Values estimated by a neural network for possibly hypothetical materials (not first-principles results)

TiNbV2Si2 (P4mm) by ML-r²SCAN, quasi-harmonic to first order -> mean linear thermal expansion at 300 K by r2SCAN 6.6 10⁻⁶/K
SnAsTe (P-3m1) by ML-r²SCAN+rVV10 -> shear modulus 19.0 GPa
monolayer PtS2 on NiAl(110) by ML-r²SCAN+rVV10 -> unrelaxed work of separation 1.35 J/m²
HfWSi2 (Pbam) by ML-r2SCAN -> formation energy -0.50 eV per atom
Ni3MnO4 (010) surface (Pmn21) by ML-PBEsol -> ionization potential 4.49 eV
Ti10RhP5 (R-3m) by ML-r2SCAN -> plasma frequency 2.31 eV
a-Hf0.45Ti0.31Zr0.24O2 by ML-r²SCAN+rVV10 (remark: a learned potential made the glass) -> density 6.91 g/cm³
Hf3Co2Al3 (11-21) surface (P-62m) by ML-r2SCAN -> surface energy 1.98 J/m²
amorphous silicon strontium oxynitride (Sr/(Si+Sr) = 0.23, N/(N+O) = 0.59) by ML-r²SCAN with HSE06's shift (remark: a learned potential made the glass; this method failed a lab check) -> estimated Tauc gap 4.74 eV
VCu2Ir2Pd3 (Pbam) by ML-r2SCAN -> formation energy -0.17 eV per atom
LiY9Ge3 (P3m1) by ML-r2SCAN -> plasma frequency 1.26 eV
EuFe2P2 (I4/mmm), (110) surface by ML-r2SCAN -> surface energy 1.19 J/m²
CdCuO2 (120) surface (Pmc21) by ML-r2SCAN -> ionization potential 5.01 eV
amorphous Ir80Ca16Ge4 oxide by ML-r2SCAN (remark: a learned potential made the glass) -> static dielectric constant 14.0
CsTaP2 (C2/c), missing tantalum atom, defect formation energy minimized over growth conditions by ML-r²SCAN with HSE06 band edges (remark: further charges may be stable) -> formation energy with Fermi level in mid gap 2.38 eV
Fe4Bi3WSi16 (P222), (010) surface by ML-r2SCAN -> surface energy 1.10 J/m²